Values estimated by a neural network for materials that may not exist (not first-principles results).

Task: estimate the ML-r2SCAN meta-GGA result for a (11-1) slab of FOPr [P21/c].
Answer: filled surface states above valence top 0.20 eV

Q: What does ML-r2SCAN meta-GGA give for the (001) surface of GdIn3O6 [P212121]?
A: The filled surface states above valence top is 0.43 eV.

Task: estimate the ML-r2SCAN meta-GGA result for a (100) slab of Nb2S5 [C2/c].
Answer: filled surface states above valence top 0.19 eV

Q: What does ML-r2SCAN+U give for a (10-1) slab of Ba3Fe4O10Sr3 [P-1]?
A: The filled surface states above valence top is 0.17 eV.